Rough figures, taken from calculations and perturbed at random

| Compound | Symmetry | System | Theory | Remark | Result |
|---|---|---|---|---|---|
| β-Ga2O3 | C2/m | Ca_Ga-V_Ga complex | approximate HSE06 | Ca_Ga–v_Ga(0) can rearrange into a lower defect; Ca_Ga–v_Ga can rearrange into a lower defect | position of the 0/-1 level above the VBM 1.4 eV |
| o-HfO2 | Pca21 | one Zr atom in place of a host Hf atom paired with a single Hf vacancy at nearest-neighbour distance | approximate HSE06 | the host may rearrange around Zr_Hf–v_Hf(-1); Zr_Hf–v_Hf can rearrange into a lower defect | (-1/-2) level measured from the valence band maximum 2.12 eV |
| α-quartz SiO2 | - | C_Si-F_i complex | approximate HSE06 | C_Si–F_i(0) can rearrange into a lower defect; C_Si–F_i can rearrange into a lower defect; F_i can rearrange into a lower defect | binding energy with pair and constituents neutral 1.27 eV |
| 4H-SiC | - | one As atom in place of a host Si atom paired with Ti substituting for Si at nearest-neighbour distance | approximate HSE06 | - | binding energy of the +1 complex -0.28 eV |